* C17 Fe2 Mo9 Si1 Ti8 (space group I4/mmm): ML-r²SCAN energy gain of the FM state over the most stable alternative spin configuration -21 meV per magnetic atom
* C5H3I2N (space group Pnma): ML-r²SCAN+SOC linear spin-splitting coefficient of the conduction band 0.000 eV Å